Machine-learning estimates for known or invented materials (not first-principles results)

a-Hf–Nb–Zr–O (21.7 at.% Hf, 5.8 at.% Nb, 4.9 at.% Zr and 67.6 at.% O) | ML-r²SCAN+rVV10 (remark: a learned potential made the glass) | Young's modulus 136 GPa